Approximate values: calculated results with some random noise added.

Modelling V(Ga)-mediated Si(Ga) diffusion in GaSb (q=-2) with approximate HSE06 hybrid DFT, one finds that the top of the highest hop in which the guest moves is about 2.37 eV.
At the approximate r2SCAN meta-GGA level, the top of the highest hop in which the guest moves for V(Y)-mediated Al(Y) diffusion in bixbyite Y2O3 (q=-3) is about 2.1 eV.
The table lists the approximate r2SCAN meta-GGA top of the highest hop in which the guest moves for V(Ta)-mediated Au(Ta) diffusion in bcc Ta as about 1.21 eV.
Next is V(Ga)-mediated Si(Ga) diffusion in GaAs (q=-2), where approximate HSE06 hybrid DFT puts the top of the highest hop in which the guest moves at about 2.86 eV.
With the approximate HSE06 hybrid DFT functional, the top of the highest hop in which the guest moves for V(Ge)-mediated As(Ge) diffusion in Ge (q=-2, unpaired electrons: 1) (remark: At the lowest form or the saddle a carrier is only weakly bound, and spreads over much of the supercell; The program warned of excitonic_instability at the lowest form or on the highest hop, so an electronic state may not be the lowest) works out to 1.0 eV.
Our approximate r2SCAN meta-GGA estimate of the top of the highest hop in which the guest moves for V(Si)-mediated Bi(Si) diffusion in 4H-SiC (q=-2, unpaired electrons: 1) is 1.16 eV.
This section concerns V(Ga)-mediated Ge(Ga) diffusion in β-Ga2O3 (q=-2), whose top of the highest hop in which the guest moves in approximate r2SCAN meta-GGA is 3.23 eV.
The approximate r2SCAN meta-GGA prediction for the top of the highest hop in which the guest moves of V(Ti)-mediated Ge(Ti) diffusion in anatase TiO2 (q=-4) (remark: The r2SCAN search in 96 sites also met a path whose top is at only about 2.0 eV) is 2.7 eV.
For the top of the highest hop in which the guest moves of Ga migration by the vacancy mechanism in AlN (P63mc, wurtzite, on Al's site, paired with a vacancy of Al, charge -3), approximate HSE06 hybrid DFT yields 1.90 eV.
